Surrogate-model predictions

P63/mmc InGaO3(10-12) on R-3m YOF(0001)
functional: ML-r2SCAN+rVV10
work of separation: 1.1 J/m²

I4/m Hf5Te4(110) on P63/mmc Ho(10-10)
functional: ML-r2SCAN+rVV10
work of separation: 1.8 J/m²

interface between nickel(001) and lead fluoride (111)
functional: ML-r2SCAN+rVV10
remark: this method failed a lab check: a work of adhesion's change between two substrates
work of separation: 1 J/m²

zircon-type hafnium silicate (101) covered by cubic magnesium selenide (100)
functional: ML-r2SCAN+rVV10
work of separation: 1 J/m²

C15 ScNi2(100) covered by trigonal silicon ditelluride (0001)
functional: ML-r2SCAN+rVV10
work of separation: 2.9 J/m²

fcc cobalt(100) covered by orthorhombic ZrPtGe(100)
functional: ML-r2SCAN+rVV10
work of separation: 3.7 J/m²

Cmcm TaB(001) on C2/m Hf2Te(001)
functional: ML-r2SCAN+rVV10
work of separation: 2.4 J/m²

hexagonal Hf3Al3C5(0001) covered by cubic yttrium dihydride (111)
functional: ML-r2SCAN+rVV10
work of separation: 1.7 J/m²

cubic silicon(100) covered by rhombohedral strontium cyanamide (11-20)
functional: ML-r2SCAN+rVV10
work of separation: 1.1 J/m²

P4/mmm TiAlN2(110) [rock salt (100)] on P-6m2 LiPd(0001)
functional: ML-r2SCAN+rVV10
work of separation: 2.4 J/m²

P-3m1 MgO2H2(0001) on F-43m BeTe(110)
functional: ML-r2SCAN+rVV10
work of separation: 0.2 J/m²

zircon-type calcium chromate (101) covered by monoclinic tantalum triselenide (001)
functional: ML-r2SCAN+rVV10
remark: this method failed a lab check: work of separation
work of separation: 0.3 J/m²

orthorhombic scandium aluminate (100) covered by cubic iron rhodium (110)
functional: ML-r2SCAN+rVV10
remark: this method failed a lab check: work of separation
work of separation: 1.8 J/m²

P63/mmc Sr(10-11) on P63/mmc Cr2AlC(0001)
functional: ML-r2SCAN+rVV10
work of separation: 2 J/m²

rhombohedral trinickel diselenide (10-11) covered by hexagonal titanium diboride (10-12)
functional: ML-r2SCAN+rVV10
work of separation: 2.9 J/m²

tetragonal BST50(100) [perovskite (110)] covered by hexagonal Zr5Al3C(10-10)
functional: ML-r2SCAN+rVV10
remark: this method failed a lab check: work of separation
work of separation: 2.1 J/m²

cubic lead sulfide (110) covered by cubic SrTl(110)
functional: ML-r2SCAN+rVV10
remark: this method failed a lab check: work of separation
work of separation: 1.2 J/m²

hexagonal YCu5(10-10) covered by tetragonal Ir3Si(001)
functional: ML-r2SCAN+rVV10
work of separation: 4.4 J/m²

cubic YPt3(100) covered by tetragonal MnPd(001)
functional: ML-r2SCAN+rVV10
work of separation: 5.2 J/m²

tetragonal bismuth oxychloride (001) covered by orthorhombic Ir2Si(001)
functional: ML-r2SCAN+rVV10
remark: this method failed a lab check: work of separation
work of separation: 0.5 J/m²

L12 trinickel silicide (111) covered by cubic thorium mononitride (111)
functional: ML-r2SCAN+rVV10
work of separation: 4 J/m²

hexagonal Nb2AlC(0001) covered by hexagonal cadmium(10-10)
functional: ML-r2SCAN+rVV10
work of separation: 3.5 J/m²

fcc palladium(111) covered by cubic CoGa(110)
functional: ML-r2SCAN+rVV10
work of separation: 3.7 J/m²

interface between copper(111) and titanium carbide (001)
functional: ML-r2SCAN+rVV10
remark: this method has passed no lab check, and failed one on pairs that react
work of separation: 2.4 J/m²